Surrogate-model predictions for materials that may not exist (not first-principles results):

Crystal; Space group; Case; Method; Remark; Result
cubic Mg4P6N12Se; I-43m, No. 217; F substitutional on Se (F_{Se}), at the chemical potential limit most favorable to the defect; ML-r2SCAN with HSE06 band edges; further charges may be stable; midgap formation energy 0.91 eV
Ta4NbOs4; P4/mmm; (110) surface; ML-BEEF-vdW, on RPBE's structures; -; E_ads(H) from BEEF-vdW -0.81 eV
MgRu2Ir2; P4/mbm; -; ML-r2SCAN; -; intraband plasma frequency 4.72 eV
GaN channel with an amorphous Hf0.8Y0.2O1.9 dielectric; -; -; ML-r2SCAN with hybrid band edges; "a learned potential made the glass; this method failed a lab check"; electron tunneling barrier 1.81 eV
Nb2PdTe6 (2L); -; -; ML-r2SCAN+rVV10; this method failed a lab check; work of separation W_sep 0.360 J/m^2
trigonal ZrCaCF2; P3m1, No. 156; -; ML-r2SCAN; -; bulk elastic modulus 119 GPa
SrCaSn(100) with a Pd(100) overlayer; -; -; ML-r2SCAN+rVV10; this method failed a lab check; W_sep 2.44 J/m^2
Si0.3125Ge0.6875/InP heterostructure on a (110) Ge substrate; -; -; ML-HSE06 + SOC; this method failed a lab check; valence-band offset (Si0.3125Ge0.6875 minus InP) 0.55 eV
cubic Y2MgO4; Fd-3m, No. 227; -; ML-PBEsol+U; without LO-TO splitting; highest optical phonon frequency at Γ 574 cm-1
trigonal WSc2Sr3O9; P-3m1, No. 164; -; ML-r2SCAN; -; hole eff. mass 1.88 mₑ
amorphous As68Si15Bi17; -; -; ML-r2SCAN; a learned potential made the glass; static k value 19.9
Li3Cu2Zn8; I-43m; -; ML-r2SCAN; -; bulk elastic modulus 79 GPa
monoclinic BaV2O6 (barium metavanadate); C2/m, No. 12; O vacancy (v_{O}) diffusion, ion charge: -2, path: the easiest; ML-r2SCAN on a learned potential's paths; -; migration energy 0.28 eV
hexagonal RhB2; P6/mmm, No. 191; (11-22) slab; ML-r2SCAN; -; vacuum work function 5.01 eV
Gd4GeC2NO14; P-1; -; ML-r2SCAN; -; hole eff. mass 14.6 mₑ
NaAlSi3O8; P-1; -; ML-r2SCAN; -; clamped-ion dielectric permittivity ε(∞) 2.31
orthorhombic CuLiRb2SeS; Pmm2, No. 25; -; ML-r2SCAN; -; hole eff. mass 1.20 mₑ
TiV2C2; Immm; (051) surface; an ML model of the study of adsorption in HSE06+D4 (starting from r2SCAN's structures); -; O adsorption energy (HSE06+D4) -2.93 eV
rhombohedral Ni6Nb7; R-3m, No. 166; interchange of one Ni atom and one Nb atom, charge: 0; ML-r2SCAN; -; formation energy of a close antisite pair 0.66 eV
orthorhombic Mn4LuGeSe10; Pmma, No. 51; -; ML-r2SCAN+rVV10; -; E_form -0.81 eV/atom
orthorhombic Au5RbCs4; Cmcm, No. 63; -; ML-G0W0 with spin-orbit coupling; -; predicted band gap 1.48 eV
GaSb channel with an amorphous Si0.7Nb0.3O1.84N0.2 dielectric; -; -; ML-r2SCAN with hybrid band edges; "a learned potential made the glass; this method failed a lab check"; electron tunneling barrier 1.73 eV
monoclinic NpCoSr2O6; P2_1/c, No. 14; -; ML-r2SCAN+rVV10; -; hole eff. mass 3.8 mₑ
orthorhombic H18Pt5C10N12O3; Pmc2_1, No. 26; -; ML-HSE06; -; clamped-ion dielectric permittivity ε(∞) 3.53